Estimates, from a fitted model

# ML-estimated band gap [eV]; ML-estimated enthalpy of formation [eV/atom]; ML-estimated thermal conductivity κ [W/m·K]
ZnIn₂Se₃.₈S₀.₂ | 1.89, -0.72, 2.45
Sr0.05Na0.95Cl | 8.17, -2.16, 4.09
NaSnAsSe4 | 1.69, -0.52, 0.75
KSi₃P₃ | 2.02, -0.44, 6.0
NaEu₂TaO₆ | 3.40, -3.24, 3.56
HfPI | 1.13, -1.18, 3.29
CdBi₀.₉₈Sb₀.₀₂BrO₂ | 2.83, -1.25, 1.08
La₃PrRu₂S₁₀ | 0.77, -1.73, 1.12
Ge₆F₁₀O₇ | 5.79, -2.35, 6.1
Eu₄Ti(SeO)₄ | 0.85, -2.66, 1.65
FeGe₄P₄ | 0.94, -0.22, 5.0
K0.1Li0.9SrH3 (space group Pm-3m) | 3.90, -0.56, 3.66
In₀.₁₉Al₀.₈₁P | 2.41, -0.70, 17.1
CuBiSCl₁.₈₈I₀.₁₂ | 1.24, -0.69, 0.74
CsAl5Pb2WO13 | 4.15, -2.70, 1.84
Sr₄Co₆WO₁₆ | 1.30, -2.06, 3.14